These calculated values have been blurred a little, so none is exact.

Modelling the complex formed by a S substitutional on O and a C substitutional on O in low quartz (silicon dioxide) with approximate HSE06, one finds that the transition level above valence band (+1/0) is about 4.0 eV.
Estimated transition level above valence band (+3/+1) for the complex formed by a S substitutional on N and a F substitutional on N in gallium(III) nitride (approximate HSE06): about 1.8 eV.
In the case of a La substitutional on Hf in hafnon (hafnium orthosilicate), the transition level above valence band (+1/0) from approximate HSE06 is about 0.09 eV.
In the approximate PBE0 description of the complex formed by the O vacancy and a B substitutional on Si in sinoite (disilicon dinitride oxide), the transition level above valence band (0/-1) is about 4.31 eV.
The transition level above valence band (+1/0) obtained with approximate HSE06 for the complex formed by a N substitutional on O and a N substitutional on O in α-quartz germania is 3.02 eV.
The predicted transition level above valence band (0/-2) for the complex formed by a Mg substitutional on Al and a Cl substitutional on O in alpha-aluminum oxide (R-3c) (remark: Cl_O–Mg_Al(-2) has rearranged away from the named sites; the host may rearrange around Cl_O–Mg_Al(-2); at or just beyond a band edge in HSE06), using approximate PBE0, is about 8.24 eV.
If you need the transition level above valence band (-1/-3) for Ba on Hf's site next to La on Hf's site in monoclinic HfO2 (P21/c) (remark: the host may rearrange around Ba_Hf–La_Hf(-1)), approximate PBE0 gives 2.07 eV.
Evaluating the transition level above valence band (+2/0) for the complex formed by an O interstitial and an O interstitial in zinc-blende SiGe (F-43m, an ordered alloy) (remark: O_i–O_i(+2) can rearrange into a lower defect; the host may rearrange around O_i–O_i(+2); at or just beyond a band edge in HSE06) with approximate HSE06 gives about -0.55 eV.
Going by approximate PBE0, the transition level above valence band (+1/0) for the complex formed by a Hf substitutional on Al and a Hf substitutional on Al in theta-aluminum oxide should be 5.4 eV.
Evaluating the transition level above valence band (+2/+1) for Cu on Zn's site next to S on O's site in wurtzite ZnO (P63mc) (remark: Cu_Zn–S_O can rearrange into a lower defect) with approximate PBE0 gives about 0.94 eV.
Entry for N on O's site next to interstitial Cu in monoclinic HfO2 (P21/c) (remark: the host may rearrange around N_O–Cu_i(-2)): approximate HSE06 transition level above valence band (0/-2) = 5.3 eV.
For the complex formed by the Zr vacancy and a W substitutional on Hf in HZO (Pc, an ordered alloy) (remark: a level of W_Hf–v_Zr may be missing), the transition level above valence band (0/-2) at the approximate PBE0 level of theory is 1.98 eV.
Within the approximate PBE0 approximation, the transition level above valence band (+1/0) for the complex formed by the O self-interstitial and a Si substitutional on Hf in monoclinic hafnia takes the value 1.8 eV.
The transition level above valence band (0/-1) that approximate r2SCAN assigns to the complex formed by a Ti substitutional on Al and a Li substitutional on Al in aluminum nitride is 0.99 eV.
The approximate HSE06 value of the transition level above valence band (0/-2) for Cl on O's site next to Hf on Al's site in α-Al2O3 (R-3c) (remark: Cl_O–Hf_Al(0) has rearranged away from the named sites; the host may rearrange around Cl_O–Hf_Al(0); the host may rearrange around Cl_O–Hf_Al(-2)) is about 7.7 eV.
The approximate r2SCAN result for the transition level above valence band (+1/-1) of Si on Hf's site next to interstitial H in monoclinic HfO2 (P21/c) is about 2.69 eV.
This section concerns a Cd substitutional on Ga in gallium(III) nitride, whose transition level above valence band (0/-1) in approximate r2SCAN is about 0.01 eV.
If you need the transition level above valence band (0/-1) for the complex formed by the W vacancy and a Mo substitutional on W in 2H-tungsten disulphide (P63/mmc), approximate r2SCAN gives 0.3 eV.
